Formula; Symmetry; Functional; Remark; Result
Zn2NiTa4(111) surface; Cmmm; ML-DFT (r2SCAN); -; specific surface energy 2.54 J m-2
Sc(0001) deposited on monoclinic tungsten trioxide-type WO3(010); -; ML-r2SCAN+rVV10; this method failed a lab check; reversible work per unit area to separate the interface into two free surfaces 4.44 J m-2
Li2MgFe2Se2O8H2; C2/m; ML-r2SCAN+U; -; predicted band gap 2.91 eV
Nb(110)/ZrS2 monolayer; -; ML-r2SCAN+rVV10 with HSE06 band edges; this method failed a lab check; Ec − EF at the interface 0.60 eV
BaTiO3/Ba0.5Sr0.5HfO3 heterojunction grown on NaTaO3(001); -; an ML model of a dielectric-dependent hybrid with spin–orbit coupling; this method failed a lab check; valence band lineup (BaTiO3 measured from Ba0.5Sr0.5HfO3) 0.71 eV
Cu3Au(111) deposited on wolframite-type ZnWO4(010); -; ML-r2SCAN+rVV10; this method failed a lab check; reversible work per unit area to separate the interface into two free surfaces 0.76 J m-2
amorphous Hf48Zn29Ti17In6 oxide; -; ML-r2SCAN with HSE06's shift; "a learned potential made the glass; this method failed a lab check"; predicted band gap energy by the Tauc method 4.27 eV
Ag(111)/LiC(112) Schottky contact; -; ML-r2SCAN+rVV10 with HSE06 band edges; this method failed a lab check; Ec − EF at the interface 1.05 eV